These calculated values have been blurred a little, so none is exact

| Crystal | Symmetry | System | Functional | Remark | Result |
|---|---|---|---|---|---|
| ordered Hf0.5Zr0.5O2 | Pc | Mg–N complex (Mg(Hf)–N(O)), long-range-ordered alloy | approximate HSE | the host may rearrange around Mg_Hf–N_O(0) | (0/-) acceptor level above the valence band 2.47 eV |
| Ge | - | S–Sb complex (S(Ge)–Sb(Ge)) | approximate HSE | - | Eb (positive if bound) for S(Ge)⁰ + Sb(Ge)⁺ → (S(Ge)–Sb(Ge))⁺ 0.78 eV |
| ZrO2 | P2_1/c | Na hopping between interstitial positions, monoclinic, q=+1 | approximate HSE | - | migration barrier in the (-1 0 2) plane 2.43 eV |
| monoclinic HfO2 | P21/c | La on Hf's site next to S on O's site | approximate HSE | La_Hf–S_O(+5) may not be converged; the host may rearrange around La_Hf–S_O(+5); the host may rearrange around S_O(+6); S_O(+6) may not be converged; a level of La_Hf–S_O may be missing | Eb (positive if bound) for La(Hf)⁻ + S(O)⁶⁺ → (La(Hf)–S(O))⁵⁺ 2.02 eV |
| α-Al2O3 | R-3c | N–Si complex (N(O)–Si(Al)) | approximate HSE | - | Eb (positive if bound) for Fermi level in the middle of the gap 1.18 eV |
| 4H-SiC | P6_3mc | Be–F complex (Be(Si)–F(C)) | approximate HSE | - | Eb (positive if bound) for neutral pair from neutral constituents 5.6 eV |
| β-Ga2O3 | C2/m | Be–Li complex (Be(Ga)–Li(Ga)) | approximate HSE | - | (-/2-) double acceptor level above the valence band 2.23 eV |
| α-quartz SiO2 | - | Hf–vacancy complex (Hf(Si)–V(O)) | approximate HSE | at or just beyond a band edge in HSE06 | (-/2-) double acceptor level above the valence band 8.32 eV |